Rough figures, taken from calculations and perturbed at random

monoclinic indium gallium zinc oxide (InGaZnO₄) [P2/m, No. 10], N–Li complex (NO–LiZn), an ordered alloy by approximate HSE (remark: Li_Zn–N_O(+4) has rearranged away from the named sites; Li_Zn–N_O(+4) may not be converged; N_O(+4) may not be converged) → pair binding energy (isolated defects minus complex) for Li_Zn⁰ + N_O⁺⁴ → (Li_Zn–N_O)⁺⁴ 0.93 eV
wurtzite GaN [P63mc], C on Ga's site next to F on N's site by approximate HSE → pair binding energy (isolated defects minus complex) for C_Ga⁺¹ + F_N⁺¹ → (C_Ga–F_N)⁺² 1.86 eV
α-quartz silicon(IV) oxide [P3₂21, No. 154], F–N complex (Fᵢ–N_O) by approximate HSE (remark: N_O–F_i can rearrange into a lower defect; F_i can rearrange into a lower defect) → pair binding energy (isolated defects minus complex) for N_O⁺¹ + Fᵢ⁰ → (N_O–Fᵢ)⁺¹ 3.19 eV
zinc-blende indium monophosphide [F4̄3m, No. 216], P–Mg complex (PIn–MgIn) by approximate HSE → pair binding energy (isolated defects minus complex) for Mg_In⁻¹ + P_In⁰ → (Mg_In–P_In)⁻¹ 0.43 eV
zircon-type hafnium(IV) silicate, P–P complex (PSi–PSi) by approximate HSE → pair binding energy (isolated defects minus complex) for P_Si⁺¹ + P_Si⁺¹ → (P_Si–P_Si)⁺² -0.01 eV
zinc-blende GaAs [F-43m], Si on As's site next to Sn on Ga's site by approximate HSE → pair binding energy (isolated defects minus complex) for neutral defects 1.8 eV
w-aluminium nitride, Zn–Ca complex (ZnAl–CaAl) by approximate HSE → pair binding energy (isolated defects minus complex) for Ca_Al⁰ + Zn_Al⁰ → (Ca_Al–Zn_Al)⁰ 0.47 eV
m-zirconium oxide, Y–Ge complex (YZr–GeZr) by approximate HSE → pair binding energy (isolated defects minus complex) for Ge_Zr⁺¹ + Y_Zr⁻¹ → (Ge_Zr–Y_Zr)⁰ 0.58 eV
bixbyite yttrium(III) oxide, F–F complex (FO–FO) by approximate HSE → pair binding energy (isolated defects minus complex) for F_O⁻¹ + F_O⁰ → (F_O–F_O)⁻¹ 0.24 eV
wurtzite zinc monoxide, Li–Ag complex (LiZn–AgZn) by approximate HSE (remark: Li_Zn probably holds its hole too weakly here) → pair binding energy (isolated defects minus complex) for Ag_Zn⁺¹ + Li_Zn⁻¹ → (Ag_Zn–Li_Zn)⁰ 1.12 eV
cubic carbon (C) [Fd3̄m, No. 227], C–N complex (Cᵢ–N_C) by approximate HSE → pair binding energy (isolated defects minus complex) for neutral defects 6.01 eV
monoclinic HfO2 [P21/c], La on Hf's site next to Sc on Hf's site by approximate HSE (remark: the host may rearrange around La_Hf–Sc_Hf(0)) → pair binding energy (isolated defects minus complex) for neutral defects 1.42 eV
monoclinic gallia, Zn–Be complex (ZnGa–BeGa) by approximate HSE (remark: the host may rearrange around Be_Ga–Zn_Ga(+1)) → pair binding energy (isolated defects minus complex) for Be_Ga⁰ + Zn_Ga⁺¹ → (Be_Ga–Zn_Ga)⁺¹ 0.45 eV
wurtzite beryllium monoxide, vacancy–vacancy complex (VBe–VBe) by approximate HSE (remark: v_Be–v_Be can rearrange into a lower defect) → pair binding energy (isolated defects minus complex) for V_Be⁻¹ + V_Be⁰ → (V_Be–V_Be)⁻¹ 0.98 eV
2H-molybdenum(IV) sulfide [P6₃/mmc, No. 194], W–F complex (WMo–FS) by approximate HSE → pair binding energy (isolated defects minus complex) for E_F at the CBM -0.19 eV
diamond-cubic germanium, P–P complex (PGe–PGe) by approximate HSE → pair binding energy (isolated defects minus complex) for P_Ge⁺¹ + P_Ge⁺¹ + e⁻ → (P_Ge–P_Ge)⁺¹ -0.49 eV
monoclinic ordered Hf₀.₅Zr₀.₅O₂ [Pc, No. 7], Ta–C complex (TaHf–CO), an ordered alloy by approximate HSE (remark: the host may rearrange around C_O–Ta_Hf(+7); C_O–Ta_Hf(+7) may not be converged; the host may rearrange around C_O(+6); C_O(+6) may not be converged) → pair binding energy (isolated defects minus complex) for Fermi level at the host's own trapped hole's level -0.52 eV
MgO [Fm-3m], Sc on Mg's site next to interstitial H by approximate HSE → pair binding energy (isolated defects minus complex) for E_F at midgap -0.34 eV
4H-SiC [P63mc], vacancy of C next to a vacancy of C by approximate HSE → pair binding energy (isolated defects minus complex) for V_C⁻¹ + V_C⁰ → (V_C–V_C)⁻¹ 1.94 eV
cubic zinc telluride (ZnTe) [F4̄3m, No. 216], P–P complex (PTe–PTe) by approximate HSE → pair binding energy (isolated defects minus complex) for P_Te⁻¹ + P_Te⁻¹ + 3 h⁺ → (P_Te–P_Te)⁺¹ 0.04 eV
zinc-blende Si₀.₅Ge₀.₅ [F4̄3m, No. 216], O–B complex (Oᵢ–B_Ge), an ordered alloy by approximate HSE → pair binding energy (isolated defects minus complex) for B_Ge⁻¹ + Oᵢ⁰ → (B_Ge–Oᵢ)⁻¹ 0.87 eV
diamond cubic Si [Fd-3m], Al on Si's site next to B on Si's site by approximate HSE (remark: Al_Si–B_Si(0) may not be converged) → pair binding energy (isolated defects minus complex) for neutral defects 0.68 eV
rhombohedral lanthanum aluminum oxide, vacancy–F complex (VO–FO) by approximate HSE → pair binding energy (isolated defects minus complex) for E_F at the CBM 0.28 eV
alpha-aluminium oxide [R3̄c, No. 167], Zr–Ge complex (ZrAl–GeAl) by approximate HSE (remark: some electrons of Ge_Al–Zr_Al(-4) may be the host's own; Ge_Al–Zr_Al(-4) may not be converged; the host may rearrange around Ge_Al–Zr_Al(-4); some electrons of Ge_Al(-3) may be the host's own) → pair binding energy (isolated defects minus complex) for Ge_Al⁻³ + Zr_Al⁻¹ → (Ge_Al–Zr_Al)⁻⁴ 1.02 eV